Surrogate-model predictions

ML-r²SCAN+rVV10 predicts that cesium hexachloroplumbate(IV) (110) deposited on lithium chloride (100) has a W_sep of 0.2 J/m^2. ML-r²SCAN+rVV10 gives titanium disilicide (010) (Cmcm) deposited on ScAlN2(100) [wurtzite (11-20)] (remark: this method failed a lab check: work of separation) a W_sep of 2.1 J/m^2. ML-r²SCAN+rVV10 predicts that P4/nmm LaOF(100) on Ibam SiSe2(010) has a W_sep of 0.3 J/m^2. ML-r²SCAN+rVV10 predicts that TiTc(100) deposited on ScPt(110) has a W_sep of 3.5 J/m^2.